formula, space group, case, theory, result
MgZn3S4, Pmn21, -, ML-r²SCAN+rVV10, direction-averaged phonon thermal conductivity of the isotopically pure crystal at 300 K from the Boltzmann transport equation with r2SCAN 17.4 W m-1 K-1
trigonal Sc2In3SbSeS8, P3m1, -, ML-r2SCAN meta-GGA, direction-averaged phonon thermal conductivity of the isotopically pure crystal at 300 K from the Boltzmann transport equation with r2SCAN 3.8 W m-1 K-1
trigonal CaCdNiF6 (calcium cadmium nickel fluoride), P-31c, at 300 K, ML-r²SCAN+U, isotopically pure lattice thermal conductivity 4.0 W m-1 K-1
tetragonal PbAl2S4 (lead aluminum sulfide), I422, -, ML-r²SCAN+rVV10, direction-averaged phonon thermal conductivity of the isotopically pure crystal at 300 K from the Boltzmann transport equation with r2SCAN 1.42 W m-1 K-1
orthorhombic Al4Ga6O15 (aluminum gallium oxide), F222, at 300 K, ML-r2SCAN meta-GGA, isotopically pure lattice thermal conductivity 12.2 W m-1 K-1
orthorhombic calcium silicon nitride, Pna21, -, ML-r²SCAN+rVV10, direction-averaged phonon thermal conductivity of the isotopically pure crystal at 300 K from the Boltzmann transport equation with r2SCAN 9.2 W m-1 K-1
CsNaHfTe3, Cmcm, temperature: 300, ML-r²SCAN+rVV10, direction-averaged phonon thermal conductivity of the isotopically pure crystal at 300 K from the Boltzmann transport equation with r2SCAN 0.82 W m-1 K-1
SrAg2SnS4, I222, -, ML-r²SCAN+rVV10, direction-averaged phonon thermal conductivity of the isotopically pure crystal at 300 K from the Boltzmann transport equation with r2SCAN 0.72 W m-1 K-1
tetragonal K2CaNb2O7 (potassium calcium niobium oxide), I4/mmm, at 300 K, ML-r2SCAN meta-GGA, isotopically pure lattice thermal conductivity 3.5 W m-1 K-1
monoclinic LiLa2OsO6 (lithium lanthanum osmium oxide), P21/c, at 300 K, ML-r2SCAN meta-GGA, isotopically pure lattice thermal conductivity 3.19 W m-1 K-1
monoclinic GeS2O8, C2/m, temperature: 300, ML-r²SCAN+rVV10, direction-averaged phonon thermal conductivity of the isotopically pure crystal at 300 K from the Boltzmann transport equation with r2SCAN 4.2 W m-1 K-1
tetragonal SrAc6Tl2SnTe13, I-42m, temperature: 300, ML-r²SCAN+rVV10, direction-averaged phonon thermal conductivity of the isotopically pure crystal at 300 K from the Boltzmann transport equation with r2SCAN 0.44 W m-1 K-1
BiCoO3, Pnma, at 300 K, ML-r²SCAN+U, isotopically pure lattice thermal conductivity 2.61 W m-1 K-1
tetragonal Li2Al4O7 (lithium aluminum oxide), I41cd, temperature: 300, ML-r2SCAN meta-GGA, direction-averaged phonon thermal conductivity of the isotopically pure crystal at 300 K from the Boltzmann transport equation with r2SCAN 5.7 W m-1 K-1
rhombohedral Na2Mg3Si2 (sodium magnesium silicide), R3m, -, ML-r2SCAN meta-GGA, direction-averaged phonon thermal conductivity of the isotopically pure crystal at 300 K from the Boltzmann transport equation with r2SCAN 2.06 W m-1 K-1
orthorhombic Ho4Ni3Sb4Pd, Cmm2, at 300 K, ML-r2SCAN meta-GGA, isotopically pure lattice thermal conductivity 2.81 W m-1 K-1
monoclinic Sn2SiTe6, C2/c, at 300 K, ML-r²SCAN+rVV10, isotopically pure lattice thermal conductivity 0.44 W m-1 K-1
orthorhombic Mg4Ti3CN8, Pna21, -, ML-r2SCAN meta-GGA, direction-averaged phonon thermal conductivity of the isotopically pure crystal at 300 K from the Boltzmann transport equation with r2SCAN 10.4 W m-1 K-1
LaSnSbO6, P312, at 300 K, ML-r2SCAN meta-GGA, isotopically pure lattice thermal conductivity 8.7 W m-1 K-1
cubic divanadium pentoxide, P23, at 300 K, ML-r²SCAN+U+rVV10, isotopically pure lattice thermal conductivity 1.89 W m-1 K-1
orthorhombic chlorine(V) fluoride, Cmc21, at 300 K, ML-r2SCAN meta-GGA, isotopically pure lattice thermal conductivity 0.92 W m-1 K-1
MgInOAs, Pmc21, at 300 K, ML-r2SCAN meta-GGA, isotopically pure lattice thermal conductivity 7.2 W m-1 K-1
Sc3Se5, P-1, -, ML-r²SCAN+rVV10, direction-averaged phonon thermal conductivity of the isotopically pure crystal at 300 K from the Boltzmann transport equation with r2SCAN 3.03 W m-1 K-1
monoclinic Li3Al4AsS6, Cc, -, ML-r2SCAN meta-GGA, direction-averaged phonon thermal conductivity of the isotopically pure crystal at 300 K from the Boltzmann transport equation with r2SCAN 14.5 W m-1 K-1
trigonal nickel(II) hexachlorostannate(IV), P-31c, at 300 K, ML-r²SCAN+U+rVV10, isotopically pure lattice thermal conductivity 3.21 W m-1 K-1
hexagonal SrMgOS, P63mc, -, ML-r2SCAN meta-GGA, direction-averaged phonon thermal conductivity of the isotopically pure crystal at 300 K from the Boltzmann transport equation with r2SCAN 8.0 W m-1 K-1
triclinic Li7TaO6 (lithium tantalum oxide), P1, temperature: 300, ML-r2SCAN meta-GGA, direction-averaged phonon thermal conductivity of the isotopically pure crystal at 300 K from the Boltzmann transport equation with r2SCAN 3.15 W m-1 K-1
orthorhombic Ga2OSe2, Pnma, at 300 K, ML-r²SCAN+rVV10, isotopically pure lattice thermal conductivity 5.6 W m-1 K-1
monoclinic Rb2Na2OsO6 (rubidium sodium osmium oxide), C2/m, temperature: 300, ML-r2SCAN meta-GGA, direction-averaged phonon thermal conductivity of the isotopically pure crystal at 300 K from the Boltzmann transport equation with r2SCAN 1.75 W m-1 K-1
orthorhombic La2NCl3, Pbcn, at 300 K, ML-r2SCAN meta-GGA, isotopically pure lattice thermal conductivity 1.45 W m-1 K-1
monoclinic Gd(CN2)Cl, P21/m, -, ML-r2SCAN meta-GGA, direction-averaged phonon thermal conductivity of the isotopically pure crystal at 300 K from the Boltzmann transport equation with r2SCAN 4.1 W m-1 K-1
orthorhombic Dy2O2Se, Pbam, at 300 K, ML-r2SCAN meta-GGA, isotopically pure lattice thermal conductivity 8.4 W m-1 K-1